{"formula": "orthorhombic Al₃ZnZr₂", "sg": "Fmmm", "xc": "ML-r²SCAN", "spectral reflectance R(λ) at 550 nm [%]": 48}
{"formula": "monoclinic Y₄N₂Te₂Se", "sg": "C2/m", "case": "temperature: 300 K", "xc": "ML-r2SCAN+rVV10", "lattice thermal conductivity at a grain size of 100 nm [W/m·K]": 3.1}